Estimates from a network trained on simulations for possibly hypothetical materials (not simulated directly).

| Compound | Space group | Case | Theory | Remark | Result |
|---|---|---|---|---|---|
| Cr2PbTiO6 | Pna21, no. 33 | - | ML-r2SCAN+U | - | magnetisation 0.01 T |
| BaPd2GaAs | I4/mmm, no. 139 | - | ML-r²SCAN | - | interband ε2 (3 eV) 7.5 |
| TlV3Te8 | P21/m | - | ML-r²SCAN | - | Young's modulus 26 GPa |
| Re5Al3 | P4/nmm, no. 129 | - | ML-r²SCAN | - | permittivity at 633 nm (ε2) 21 |
| LuHfMn12N11 | P1, no. 1 | - | ML-r²SCAN | - | reflectance (633 nm) 45 % |
| Sn3As4 | P-43m, no. 215 | T/K = 300 | ML-r2SCAN+rVV10 | - | isochoric heat capacity 1.4 MJ/(m³ K) |
| Sr5NbN5 | Pbcm, no. 57 | - | ML-r2SCAN shifted to the HSE06 gap | - | birefringence at long wavelengths 0.03 |
| NaClO3 | Pnma, no. 62 | - | ML-r2SCAN+SOC | - | valence spin splitting coefficient α 0.000 eV Å |
| MgTi9Ga4Co12Ir2 | P4mm, no. 99 | - | ML-r²SCAN | - | spin polarisation of current 79 % |
| CaO2 | Pna21, no. 33 | - | ML-HSE06 | - | estimated least direct gap 5.8 eV |
| NbRh2Te6 | C2/m, no. 12 | - | ML-r2SCAN+rVV10 | - | permittivity at 633 nm (ε2) 18 |
| SmBi3O4Br4 | P4mm, no. 99 | - | ML-r2SCAN+rVV10 | - | formation energy with spin-orbit coupling -1.7 eV/atom |
| MgIrGe | Pnma | - | ML-r²SCAN | - | transverse sound speed 2.3 km/s |
| Li4CuGa3 | R3m, no. 160 | - | ML-r²SCAN | - | plasmonic quality −ε1/ε2 at 633 nm 1.0 |
| MgZr6Zn2Fe4Si2 | Cmmm, no. 65 | - | ML-r²SCAN | - | hydrostatic bulk modulus 111 GPa |
| interface between CoAl(110) and C-terminated W2C(110) | - | - | ML-r2SCAN+rVV10 | this method failed a lab check | work of adhesion (at most twice the metal's surface energy) 3.3 J/m² |